1. Hf5TiAl12CoTe (space group F-43m): ML-r²SCAN electronic density of states N(E_F) with SO coupling 0.387 per eV per atom
2. AlPtCe (space group P6̄2m): ML-r²SCAN electronic density of states N(E_F) with SO coupling 1.09 per eV per atom